Estimated by a model fitted to DFT

{"compound": "β-trisilicon tetranitride", "system": "Hf substituting for Si paired with vanadium in an interstitial position", "method": "ML-predicted HSE06", "remark": "shallow levels aren't counted", "charge-state transition level (+1/+2) under the CBM [eV]": 3.69}
{"compound": "anatase TiO2", "space_group": "I41/amd", "system": "first-neighbour pair formed by Re substituting for Ti and Ga at a site normally held by Ti", "method": "surrogate HSE06", "remark": "shallow levels aren't counted", "energy of the +3/+2 transition below the conduction band bottom [eV]": 3.24}
{"compound": "alpha-quartz SiO2", "space_group": "P3221", "system": "Fe in place of one Si atom paired with a H interstitial", "method": "surrogate HSE06", "remark": "shallow levels aren't counted", "0/-2 level below the conduction band minimum [eV]": 1.39}
{"compound": "4H-SiC", "space_group": "No. 186", "system": "interstitial vanadium atom next to a substitutional Be impurity at the Si site", "method": "ML-estimated HSE06", "remark": "shallow levels aren't counted", "E_CBM - E(2+/1+) [eV]": 2.85}